compound & symmetry & functional & E$_{form}$ [eV per atom] \\
\hline
RhPt4Ag & P4/mmm & ML-r²SCAN & -0.02 \\
C16H15B3OS & P-4 & ML-r2SCAN+rVV10 & -0.09 \\
monoclinic Ca$_6$O$_5$F & C2/m, No. 12 & ML-r²SCAN & -3.14 \\
trigonal Ag$_2$Nb$_4$O$_7$(TeO$_3$)$_4$ & P3c1, No. 158 & ML-r²SCAN & -1.86 \\
orthorhombic Sr$_2$IrSn$_6$ & Amm2, No. 38 & ML-r²SCAN & -0.43 \\
triclinic C$_2$H$_{15}$MgNO$_{11}$S & P-1, No. 2 & ML-r2SCAN+rVV10 & -1.13 \\
tetragonal NiCoV$_2$O$_7$ & P4$_1$2$_1$2, No. 92 & ML-r2SCAN+U+rVV10 & -1.96 \\
monoclinic Ti$_2$SeO$_3$ & Pm, No. 6 & ML-r2SCAN+rVV10 & -2.77 \\